# ML estimates for possibly hypothetical materials

ordered Cd0.25Zn0.75F2 (No. 8) by ML-r2SCAN (remark: without LO-TO splitting) → highest phonon wavenumber at q = 0 (without LO–TO splitting) 518 cm⁻¹
CaMg2Cd3S6 (P-1) by ML-r2SCAN+rVV10 (remark: without LO-TO splitting) → highest phonon wavenumber at q = 0 (without LO–TO splitting) 349 cm⁻¹
Na4FeN2 (P-1) by ML-r2SCAN (remark: without LO-TO splitting) → highest phonon wavenumber at q = 0 (without LO–TO splitting) 851 cm⁻¹
calcium copper oxide CaCu3O4 (No. 223) by ML-r2SCAN+U (remark: without LO-TO splitting) → highest phonon wavenumber at q = 0 (without LO–TO splitting) 568 cm⁻¹
copper niobium oxide Cu3NbO4 (No. 173) by ML-r2SCAN (remark: without LO-TO splitting) → highest phonon wavenumber at q = 0 (without LO–TO splitting) 819 cm⁻¹
LaIrSn intermetallic (No. 62) by ML-r2SCAN (remark: without LO-TO splitting) → highest phonon wavenumber at q = 0 (without LO–TO splitting) 175 cm⁻¹
PrNiPS (No. 166) by ML-r2SCAN (remark: without LO-TO splitting) → highest phonon wavenumber at q = 0 (without LO–TO splitting) 341 cm⁻¹
Ba3Sn4Te8Pb9 (No. 2) by ML-r2SCAN+rVV10 (remark: without LO-TO splitting) → highest phonon wavenumber at q = 0 (without LO–TO splitting) 143 cm⁻¹
Sc6HgO12 (Pmc21) by ML-r2SCAN (remark: without LO-TO splitting) → highest phonon wavenumber at q = 0 (without LO–TO splitting) 779 cm⁻¹
AgIn2AsSe2 (No. 119) by ML-HSEsol (remark: without LO-TO splitting) → highest phonon wavenumber at q = 0 (without LO–TO splitting) 231 cm⁻¹
IrP2O7 (No. 2) by ML-r2SCAN (remark: without LO-TO splitting) → highest phonon wavenumber at q = 0 (without LO–TO splitting) 1197 cm⁻¹
ordered Ti0.875Zr0.125O2 (No. 72) by ML-r2SCAN (remark: without LO-TO splitting) → highest phonon wavenumber at q = 0 (without LO–TO splitting) 824 cm⁻¹
Ag2ZrF6 (P21/c) by ML-r2SCAN (remark: without LO-TO splitting) → highest phonon wavenumber at q = 0 (without LO–TO splitting) 548 cm⁻¹
strontium aluminum fluoride SrAlF5 (No. 4) by ML-r2SCAN (remark: without LO-TO splitting) → highest phonon wavenumber at q = 0 (without LO–TO splitting) 696 cm⁻¹
Ac2YBiO6 (P21/c) by ML-r2SCAN (remark: without LO-TO splitting) → highest phonon wavenumber at q = 0 (without LO–TO splitting) 574 cm⁻¹
sodium yttrium palladium oxide NaYPd6O8 (No. 200) by ML-r2SCAN (remark: without LO-TO splitting) → highest phonon wavenumber at q = 0 (without LO–TO splitting) 588 cm⁻¹